Approximate values: calculated results with some random noise added.

The approximate r²SCAN (VASP, on a learned potential's structure, coarse mesh) value of the GB segregation energy E<sub>seg</sub> per defect for a (11-23) grain boundary in Ru with O in hole 1 is about -1.85 eV.
Density functional theory with approximate r²SCAN (Ansatz, on a learned potential's structure, coarse mesh) puts the GB segregation energy E<sub>seg</sub> per defect for a Σ17(410) grain boundary in Cu with substitutional O at the loose site at -1.2 eV.
The short answer is that the approximate r²SCAN (Ansatz, on a learned potential's structure, mesh ang: 32) GB segregation energy E<sub>seg</sub> per defect for a Σ3(112) grain boundary in Mo with S in hole 1 and O in hole 2, in a 3-fold cell is -0.9 eV.
Within the approximate r²SCAN (Ansatz, on a learned potential's structure, mesh ang: 32) approximation, the GB segregation energy E<sub>seg</sub> per defect for a Σ3(111) GB in Cu with S segregated to the large-volume substitutional site in a 2-fold supercell takes the value 0.30 eV.
The approximate r²SCAN (VASP, on a learned potential's structure, cutoff ev: 450, mesh ang: 32, semicore: True) functional places the GB segregation energy E<sub>seg</sub> per defect for the Ru (10-12) grain boundary (structure 2) with interstitial C at site 3 and substitutional C at the loose site at about -0.26 eV.
Question: For the Ru (20-23) GB with a vacancy at the compressed site, what is the GB segregation energy E<sub>seg</sub> per defect in approximate r²SCAN (VASP, on a learned potential's structure, coarse mesh)? Answer: -2.51 eV.
The approximate r²SCAN (VASP, on a learned potential's structure, coarse mesh) GB segregation energy E<sub>seg</sub> per defect for a Σ3(111) grain boundary in W with F in hole 1 is about -2.48 eV.
Note on a Σ27(115) cobalt grain boundary with oxygen occupying interstice 1: GB segregation energy E<sub>seg</sub> per defect with approximate r²SCAN (Ansatz, grain ang: 13, mesh ang: 32, relaxed ang: 9) is -0.8 eV.
Within the approximate r²SCAN (Ansatz, on a learned potential's structure, mesh ang: 32) approximation, the GB segregation energy E<sub>seg</sub> per defect for a Σ3(111) grain boundary in Cu, second form, with C in hole 1 and its roomy atom taken out and O for its tight atom, in a 4-fold cell takes the value -0.57 eV.
Density functional theory with approximate DFT (r2SCAN) puts the GB segregation energy E<sub>seg</sub> per defect for the Cu Σ11(332) grain boundary with O at interstitial site 2 and S substituted at the tight site at about -0.6 eV.
At the approximate r²SCAN (VASP, on a learned potential's structure, cutoff ev: 450, mesh ang: 32, semicore: True) level, the GB segregation energy E<sub>seg</sub> per defect for a (11-24) grain boundary in ruthenium with sulfur occupying interstitial position 2 is -1.92 eV.
For a Σ3(111) grain boundary in Mo with S at interstitial site 1, we find the approximate r²SCAN (Ansatz, on a learned potential's structure, mesh ang: 24) GB segregation energy E<sub>seg</sub> per defect to be -2.8 eV.
The approximate LDA (Quantum ESPRESSO, on a learned potential's structure) result for the GB segregation energy E<sub>seg</sub> per defect of the Σ13(320) Cu grain boundary co-doped with C in interstitial position 1 and S on the open Cu site is about -1.0 eV.
The GB segregation energy E<sub>seg</sub> per defect that approximate r²SCAN (Ansatz, on a learned potential's structure, coarse mesh) assigns to a Σ17(530) grain boundary in Cu with substitutional S at the loose site is -0.90 eV.
With the approximate r²SCAN (Ansatz, relaxing) functional, the GB segregation energy E<sub>seg</sub> per defect for the Σ17(223) Cu GB with P_i (site 1) + Si_i (site 2) works out to 0.21 eV.
Approximate LDA (VASP, on a learned potential's structure) GB segregation energy E<sub>seg</sub> per defect for a Σ5(310) molybdenum grain boundary with oxygen occupying interstitial position 1: about -2.06 eV.
